Surrogate-model predictions

Crystal & Symmetry & System & Functional & Remark & Result \\
\hline
wurtzite GaN & - & Ge_Ga-Nb_Ga pair & ML-HSE06 & shallow levels aren't counted & location of ε(+3/+2) above the valence band edge 1.61 eV \\
monoclinic HfO2 & P21/c & Ag atom occupying a Hf site paired with an extra, interstitial Co atom & ML-HSE06 & shallow levels aren't counted & energy of the +1/0 transition above the valence band top 1.21 eV \\
θ-Al2O3 & - & interstitial nitrogen beside a sulfur atom occupying an oxygen site & surrogate HSE06 & shallow levels aren't counted & location of ε(+4/+3) above the valence band edge 0.1 eV \\
c-BAs & - & extra, interstitial B atom next to a Mn atom at an interstitial site & ML-predicted HSE06 & shallow levels aren't counted & energy of the +1/0 transition above the valence band top 0.48 eV \\